A fitted model's guesses (not calculations).

PbBaSb (P2₁/m)
functional: ML-r2SCAN+rVV10
average elastic wave velocity vm: 1.7 km/s

RuLuRa₂O₆ (Fm-3m)
functional: ML-r²SCAN
summed IR intensity ΣI_IR: 12736 km/mol